Estimates, from a fitted model

ML-estimated band gap [electron volts]
Sr2SmTaO6 = 4.44
Sr2Pd3O8 = 1.29
In0.32Sn0.68Tl0.8S2 = 1.64
Mg2Mo0.03W0.97O6 [P42/mnm, no. 136] = 3.54
Sm2SrNiO5 = 2.45
CsLuO8Te3 = 3.52
Rb2PAgSe4 = 2.03
CsLaCdSe3 = 2.74
Ho0.25In0.75Ni0.92Sb = 0.20
Sm2Cu0.8Ca0.2O4 = 2.05
Al0.7As1.3Se0.15 = 1.53
La2Si2Te7 = 1.02
CoTe0.06P2.94 = 0.43
AgTm(SeO4)2 = 3.73
AlAs0.95P0.05 = 2.16
Cs2Mo1.88W0.12O7 [P21/c, no. 14] = 3.39
Zr0.46Ti0.54S3 [P21/m, no. 11] = 1.37
Ho2MoMgO6 = 1.28
Mo0.03Au0.97F3 [R-3c] = 2.35
BaSiAs2O8 = 5.35
Ag2ZnSn0.9Ge0.1S4 = 2.00
La3Mn2Sb0.75V2.25O14 = 2.10
Ba3Be2Sb3O9F7 = 4.53
Ca2AsN2.85Sb0.15 = 3.05